Estimates, from a fitted model

For each compound: ML-estimated forbidden gap [electron volts]; ML-estimated melting temperature [K]; ML-estimated Debye temperature [K]; ML-estimated Young's modulus [GPa]; ML-estimated formation enthalpy [eV per atom]
DyGa₃O₆ 4.68, 2023, 493, 199, -2.68
Mg₀.₁₇Ga₁.₈₃O₃ (No. 12) 5.08, 1911, 561, 213, -2.33
EuNaO₂ (No. 166) 3.51, 1926, 368, 119, -2.81
B₃O₇RbSi 7.32, 1249, 545, 108, -2.80
BiOBr₀.₇₁I₀.₂₉ 1.99, 911, 160, 54, -1.13
OSSbTl 1.93, 815, 158, 31.3, -0.78
AgBiBr₂Cs₂I₄ 2.02, 807, 123, 21.5, -1.06
Rb₂Se₆Si₂Sr 2.88, 1035, 170, 27.7, -1.26
Li₀.₆Ag₀.₄AsSe₂ 1.42, 745, 206, 40.2, -0.41
Tl₃Ta₀.₇₅Nb₀.₂₅S₄ 2.12, 919, 123, 21.0, -0.71
Al₂Hg₅S₈ 2.10, 1086, 174, 45.5, -0.59
Dy₃In₃S₇ 1.88, 1406, 217, 57, -1.56
CoLa₂RuSe₆ 0.33, 1398, 223, 77, -1.26
CsMoO₄Rb 4.64, 1106, 189, 25.8, -2.23
SrCo1.9Cu0.1P2O8 3.33, 1453, 398, 80, -2.44
NOV 1.30, 1419, 542, 156, -1.54
GePb₂Se₄ 1.14, 922, 155, 36.2, -0.43
LiCd₀.₃Be₀.₇Sb 1.06, 1103, 307, 80, -0.33
AgMgP 0.84, 1377, 324, 99, -0.42
AgSmTe₂ 1.11, 1370, 184, 56, -1.06
Gd₆Hg₉O₂₈P₄ 3.55, 1377, 268, 91, -2.27
AgO₈Rb₃W₂ 3.71, 1053, 196, 36.1, -2.04
O₆Sr₃Y₂ 5.32, 2234, 419, 142, -3.45
GaGd₄S₉Sc 2.34, 1611, 290, 87, -2.07
Rb₃ScTe₄Tl₂ 1.52, 1012, 120, 21.9, -1.00
Ba₂As₀.₇Sb₁.₃S₅ 1.82, 1139, 212, 42.1, -1.26
Cu₂O₇Ta₂ 2.47, 1896, 404, 181, -2.26
H₂PtC₂Br₂N₂O₂ 2.53, 499, 169, 16.7, -0.39
K₂O₂Zn 3.73, 1115, 309, 51, -1.60
Pb0.7Sn0.3Br4 2.22, 436, 105, 12.5, -0.67
CuS₀.₄O₀.₆ 1.39, 1044, 270, 56, -0.58
AsF₃O₄Sn₃ 3.40, 816, 227, 39.9, -1.94